Estimates from a network trained on simulations for known or invented materials (not calculations):

With ML-r2SCAN+U shifted to the HSE06 gap, we obtain for Y5Cr2O12 (C2/m) an efficiency of an ideal solar cell 0.5 μm thick by direct absorption of 24.7 %.
With ML-r2SCAN shifted to the HSE06 gap, we obtain for BaTiN2 (barium titanium nitride) (P4/nmm, no. 129) an efficiency of an ideal solar cell 0.5 μm thick by direct absorption of 24.4 %.
With ML-r2SCAN+rVV10 shifted to the HSE06 gap, we obtain for Sr<sub>3</sub>Cd<sub>3</sub>TiSe<sub>8</sub> (R-3m) an efficiency of an ideal solar cell 0.5 μm thick by direct absorption of 25.5 %.
Calculations on Ba<sub>4</sub>Ta<sub>3</sub>Co<sub>4</sub>MoO<sub>18</sub> (P-1) with ML-r2SCAN+U shifted to the HSE06 gap yield an efficiency of an ideal solar cell 0.5 μm thick by direct absorption of 9.8 %.
With ML-r2SCAN shifted to the HSE06 gap, we obtain for NaCa<sub>2</sub>ReO<sub>6</sub> (C2/m) an efficiency of an ideal solar cell 0.5 μm thick by direct absorption of 0.6 %.
Calculations on SrZnMoO5 (C2/c) with ML-r2SCAN shifted to the HSE06 gap yield an efficiency of an ideal solar cell 0.5 μm thick by direct absorption of 1.5 %.
Calculations on Rb2GeO3 (Cmc21) with ML-r2SCAN shifted to the HSE06 gap yield an efficiency of an ideal solar cell 0.5 μm thick by direct absorption of 0.0 %.
Calculations on Tl2NpI2Br4 (C2/m) with ML-r2SCAN+rVV10 shifted to the HSE06 gap yield an efficiency of an ideal solar cell 0.5 μm thick by direct absorption of 6.5 %.
Calculations on Ca6Bi3P (C2/m) with ML-r2SCAN+rVV10 shifted to the HSE06 gap yield an efficiency of an ideal solar cell 0.5 μm thick by direct absorption of 27.3 %.
With ML-r2SCAN shifted to the HSE06 gap+SOC, we obtain for ReTeSe (R-3m) an efficiency of an ideal solar cell 0.5 μm thick by direct absorption of 17.0 %.
With ML-r2SCAN+rVV10 shifted to the HSE06 gap, we obtain for RhPS<sub>3</sub> (R3m) an efficiency of an ideal solar cell 0.5 μm thick by direct absorption of 12.4 %.
Calculations on C<sub>6</sub>H<sub>3</sub>F<sub>3</sub>O<sub>9</sub> (P2<sub>1</sub>) with ML-r2SCAN+rVV10 shifted to the HSE06 gap yield an efficiency of an ideal solar cell 0.5 μm thick by direct absorption of 0.1 %.
With ML-r2SCAN shifted to the HSE06 gap, we obtain for BaLaAlO<sub>4</sub> (Pc) an efficiency of an ideal solar cell 0.5 μm thick by direct absorption of 0.0 %.
With ML-r2SCAN+rVV10 shifted to the HSE06 gap, we obtain for RbPaP2 (R-3m) an efficiency of an ideal solar cell 0.5 μm thick by direct absorption of 18.4 %.
With ML-r2SCAN shifted to the HSE06 gap, we obtain for Lu<sub>14</sub>AsPSe<sub>16</sub>O<sub>8</sub> (Cm) an efficiency of an ideal solar cell 0.5 μm thick by direct absorption of 18.1 %.
With ML-r2SCAN+rVV10 shifted to the HSE06 gap, we obtain for C5H9SmN2O8 (C2221) an efficiency of an ideal solar cell 0.5 μm thick by direct absorption of 0.0 %.
Calculations on C<sub>10</sub>H<sub>18</sub>N<sub>4</sub>O<sub>2</sub> (P2<sub>1</sub>2<sub>1</sub>2) with ML-r2SCAN+rVV10 shifted to the HSE06 gap yield an efficiency of an ideal solar cell 0.5 μm thick by direct absorption of 0.0 %.
Calculations on CeHg<sub>2</sub>TiO<sub>6</sub> (Cmcm) with ML-r2SCAN+U shifted to the HSE06 gap yield an efficiency of an ideal solar cell 0.5 μm thick by direct absorption of 2.1 %.
Calculations on ZnSiSe (Pca2<sub>1</sub>) with ML-r2SCAN shifted to the HSE06 gap yield an efficiency of an ideal solar cell 0.5 μm thick by direct absorption of 17.0 %.
With ML-r2SCAN shifted to the HSE06 gap, we obtain for KAg<sub>2</sub>CrF<sub>6</sub> (R-3) an efficiency of an ideal solar cell 0.5 μm thick by direct absorption of 0.0 %.
With ML-r2SCAN shifted to the HSE06 gap, we obtain for PrFeN<sub>2</sub> (P3<sub>1</sub>21) an efficiency of an ideal solar cell 0.5 μm thick by direct absorption of 11.0 %.
With ML-r2SCAN shifted to the HSE06 gap, we obtain for CaGaO(InO<sub>3</sub>) (Ccc2) an efficiency of an ideal solar cell 0.5 μm thick by direct absorption of 0.3 %.
With ML-r2SCAN shifted to the HSE06 gap, we obtain for K5CaTaP4 (Cc) an efficiency of an ideal solar cell 0.5 μm thick by direct absorption of 16.0 %.
Calculations on Cs<sub>4</sub>Au<sub>2</sub>O (I4/mmm) with ML-r2SCAN shifted to the HSE06 gap yield an efficiency of an ideal solar cell 0.5 μm thick by direct absorption of 21.9 %.
Calculations on Cs<sub>3</sub>Ge<sub>3</sub>Se<sub>10</sub> (P-1) with ML-r2SCAN+rVV10 shifted to the HSE06 gap yield an efficiency of an ideal solar cell 0.5 μm thick by direct absorption of 11.5 %.
Calculations on Mg<sub>15</sub>ZnSe<sub>8</sub>S<sub>8</sub> (Fmm2) with ML-r2SCAN shifted to the HSE06 gap yield an efficiency of an ideal solar cell 0.5 μm thick by direct absorption of 0.2 %.
With ML-r2SCAN+U shifted to the HSE06 gap, we obtain for AlIn<sub>3</sub>Sn<sub>3</sub>O<sub>11</sub> (P2<sub>1</sub>/c) an efficiency of an ideal solar cell 0.5 μm thick by direct absorption of 12.1 %.
Calculations on SrMg<sub>2</sub>O<sub>3</sub> (P4<sub>2</sub>/mnm) with ML-r2SCAN shifted to the HSE06 gap yield an efficiency of an ideal solar cell 0.5 μm thick by direct absorption of 0.0 %.
Calculations on Ba<sub>4</sub>Bi<sub>4</sub>IO<sub>8</sub>F<sub>3</sub> (P2<sub>1</sub>) with ML-r2SCAN shifted to the HSE06 gap+SOC yield an efficiency of an ideal solar cell 0.5 μm thick by direct absorption of 5.1 %.
Calculations on Ba<sub>15</sub>MgSn<sub>8</sub>O<sub>32</sub> (Cm) with ML-r2SCAN shifted to the HSE06 gap+SOC yield an efficiency of an ideal solar cell 0.5 μm thick by direct absorption of 0.0 %.
With ML-r2SCAN shifted to the HSE06 gap, we obtain for CsTe<sub>2</sub>As<sub>4</sub>S<sub>7</sub> (P1) an efficiency of an ideal solar cell 0.5 μm thick by direct absorption of 24.3 %.
Calculations on Ba<sub>3</sub>TiZr<sub>6</sub>Cl<sub>18</sub> (R-3c) with ML-r2SCAN+rVV10 shifted to the HSE06 gap yield an efficiency of an ideal solar cell 0.5 μm thick by direct absorption of 19.9 %.